Estimates for ideal, clean interfaces

Formula  Theory  Remark  Work of separation [J/m^2]
B1 HoS(100)/GdFeO3-type SrRuO$_{3}$(100) interface  ML-r2SCAN+rVV10  -  2.5
tetragonal Ir$_{3}$Si(001)/cubic YZn(100) interface  ML-r2SCAN+rVV10  -  4.8
orthorhombic ScSi(010)/hexagonal Cr$_{2}$AlC(10$\bar{1}$0) interface  ML-r2SCAN+rVV10  -  1.8
TiB(210) with a Pd(111) overlayer  ML-r2SCAN+rVV10  this method has passed no lab check, and failed one on pairs that react  4.8
Pm-3m YbIn(100) on Fm-3m K2S(111)  ML-r2SCAN+rVV10  this method failed a lab check: work of separation  0.6
MAX-phase Zr$_{2}$InN(0001)/cubic NaF(100) interface  ML-r2SCAN+rVV10  this method failed a lab check: work of separation  0.3
rhombohedral PdCoO$_{2}$(0001)/rhombohedral Sr$_{2}$NI(10$\bar{1}$4) interface  ML-r2SCAN+rVV10  this method failed a lab check: work of separation  2
Pm-3m ZrRu(111) on P63/mmc WS2(0001)  ML-r2SCAN+rVV10  this method failed a lab check: work of separation  1.6
cubic LuPd(110)/face-centered cubic Pt(110) interface  ML-r2SCAN+rVV10  -  4.8
tetragonal Ni$_{3}$P(110)/cubic TiIr$_{3}$(110) interface  ML-r2SCAN+rVV10  -  3.7
rock salt-structured TaN(110) with a RuAl(110) overlayer  ML-r2SCAN+rVV10  this method has passed no lab check, and failed one on pairs that react  4.2
cubic LaRh$_{2}$(110)/D03 LaMg$_{3}$(100) interface  ML-r2SCAN+rVV10  -  2.9
CoAl(110) on CaMoO4(001) (scheelite structure)  ML-r2SCAN+rVV10  this method failed a lab check: a work of adhesion's change between two substrates  1.1
face-centered cubic Ac(100)/cubic Ir$_{3}$Ge$_{7}$(100) interface  ML-r2SCAN+rVV10  -  2.6
tetragonal FePd(001)/CsCl-type TiTc(100) interface  ML-r2SCAN+rVV10  -  6
rhombohedral Sb(01$\bar{1}$5)/tetragonal YSi$_{2}$(001) interface  ML-r2SCAN+rVV10  -  0.8
F-43m LiZnP(110) on R-3c AlF3(10-14)  ML-r2SCAN+rVV10  -  0.9
cubic MgAg(100)/monoclinic Pt$_{3}$Si(11$\bar{1}$) interface  ML-r2SCAN+rVV10  -  3
Fm-3m Co2MnGa(110) on Pm-3m LaMg(111)  ML-r2SCAN+rVV10  -  2.6
hexagonal Zr$_{5}$Si$_{3}$(0001)/orthorhombic Pd$_{2}$B(010) interface  ML-r2SCAN+rVV10  -  3.8
cubic LuMg(100)/cubic Mo$_{3}$Ga(100) interface  ML-r2SCAN+rVV10  -  3.5
3C-Ag(111)/rhombohedral Y$_{2}$C(10$\bar{1}$4) interface  ML-r2SCAN+rVV10  -  1.8
cubic TiC(100)/monoclinic Ta$_{2}$Se$_{3}$(10$\bar{1}$) interface  ML-r2SCAN+rVV10  -  0.5
P63/mmc MoTe2(0001) on R-3m KYS2(0001)  ML-r2SCAN+rVV10  -  0.2
P63/mmc Nb2GaC(0001) on Fm-3m RbH(110)  ML-r2SCAN+rVV10  this method failed a lab check: work of separation  1.1
TiAl(101) on BiOCl(001) (matlockite structure)  ML-r2SCAN+rVV10  this method failed a lab check: a work of adhesion's change between two substrates  0.6
Cmcm YSi(111) on F-43m SiGe(110)  ML-r2SCAN+rVV10  this method failed a lab check: work of separation  2.2
SiC(111)B (F$\bar{4}$3m)/loellingite FeAs$_{2}$(001) interface  ML-r2SCAN+rVV10  -  2.8
oP$_{10}$-CrB$_{4}$(001)/orthorhombic TlAgTe(100) interface  ML-r2SCAN+rVV10  this method failed a lab check: work of separation  1.3
hexagonal Zr(10$\bar{1}$1)/tetragonal CoPt(100) interface  ML-r2SCAN+rVV10  -  5
Fm-3m LaSb(100) on F-43m BP(110)  ML-r2SCAN+rVV10  this method failed a lab check: work of separation  1.2
orthorhombic Ag$_{2}$GeS$_{3}$(010)/rhombohedral YI$_{3}$(0001) interface  ML-r2SCAN+rVV10  -  0.2